These calculated values have been blurred a little, so none is exact.

Going by approximate HSE06+SOC, the conduction band step from Al$_{0.375}$Ga$_{0.625}$P to AlAs$_{0.125}$P$_{0.875}$ for the AlGaP (37.5% Al)/AlAsP (87.5% P) interface on GaAs$_{0.375}$P$_{0.625}$(001) should be -0.34 eV.
At the approximate HSE06+SOC level, the conduction band step from Hg$_{0.1875}$Zn$_{0.8125}$Se to GaAs$_{0.625}$P$_{0.375}$ for Hg0.1875Zn0.8125Se/GaAs0.625P0.375 on GaAs(110) (remark: this method failed a lab check: barrier for electrons) is 0.4 eV.
For the InAlP (87.5% In)/In$_{0.3125}$Ga$_{0.6875}$As$_{0.9375}$P$_{0.0625}$ interface on InP(001), the approximate HSE06+SOC conduction band step from In$_{0.875}$Al$_{0.125}$P to In$_{0.3125}$Ga$_{0.6875}$As$_{0.9375}$P$_{0.0625}$ is -0.7 eV.
In the case of the AlGaSb (12.5% Al)/GaAsSb (68.75% Sb) interface on InAs(001), the conduction band step from Al$_{0.125}$Ga$_{0.875}$Sb to GaAs$_{0.3125}$Sb$_{0.6875}$ from approximate HSE06+SOC is about -0.24 eV.
In approximate HSE06+SOC, the conduction band step from GaAs$_{0.6875}$P$_{0.3125}$ to In$_{0.5625}$Ga$_{0.4375}$P associated with the GaAsP (31.25% P)/InGaP (56.25% In) interface on GaAs(001) is 0.0 eV.
When the β-AlIn$_{0.25}$Ga$_{0.75}$O$_{3}$/β-(Al$_{0.125}$Ga$_{0.875}$)$_{2}$O$_{3}$ interface on β-Ga$_{2}$O$_{3}$(010) is treated with approximate dielectric-dependent hybrid+SOC, the conduction band step from β-AlIn$_{0.25}$Ga$_{0.75}$O$_{3}$ to β-Al$_{0.25}$Ga$_{1.75}$O$_{3}$ is -0.40 eV.
For the SiSn (12.5% Sn)/SiGe (43.75% Ge) interface on Ge(001), we find the approximate HSE06+SOC conduction band step from Si$_{0.875}$Sn$_{0.125}$ to Si$_{0.5625}$Ge$_{0.4375}$ to be about 0.2 eV.
This section concerns the InAlN (25% In)/InAlN (6.25% In) interface on GaN(0001), whose conduction band step from In$_{0.25}$Al$_{0.75}$N to In$_{0.0625}$Al$_{0.9375}$N in approximate HSE06+SOC is 1.00 eV.
Checked the approximate HSE06+SOC conduction band step from In$_{0.125}$Al$_{0.875}$N to AlN for In0.125Al0.875N/AlN on AlN(0001) and got 0.82 eV.
The value we adopt for the approximate HSE06+SOC conduction band step from Zn$_{0.9375}$Mg$_{0.0625}$S$_{0.0625}$Te$_{0.9375}$ to Hg$_{0.25}$Cd$_{0.75}$Se$_{0.9375}$Te$_{0.0625}$ of the Zn$_{0.9375}$Mg$_{0.0625}$S$_{0.0625}$Te$_{0.9375}$/Hg$_{0.25}$Cd$_{0.75}$Se$_{0.9375}$Te$_{0.0625}$ interface on GaSb(001) is -1.54 eV.
For the AlAs/AlGaAs (81.25% Al) interface on GaAs(001), the conduction band step from AlAs to Al$_{0.8125}$Ga$_{0.1875}$As at the approximate HSE06+SOC level of theory is 0.21 eV.
Note that the approximate HSE06+SOC conduction band step from In$_{0.375}$Al$_{0.625}$P to Al$_{0.9375}$Ga$_{0.0625}$As$_{0.625}$P$_{0.375}$ for the InAlP (37.5% In)/Al$_{0.9375}$Ga$_{0.0625}$As$_{0.625}$P$_{0.375}$ interface on In$_{0.125}$Ga$_{0.875}$P(001) is -0.21 eV.
